Surrogate-model predictions

Calculations on the As_O–Y_Hf complex in monoclinic hafnium oxide with ML-predicted HSE06 yield a pairing energy (> 0 is attractive) for As_O⁵⁺ + Y_Hf⁻ -> (As_O–Y_Hf)⁴⁺ of 1.47 eV.